At the ML-r2SCAN level, NbTiMg2O5N [Pbca, #61] shows a B0 of 171 GPa.
According to ML-r2SCAN, ZnCu4NiMg2 [P4/mmm, #123] has a B0 of 113 GPa.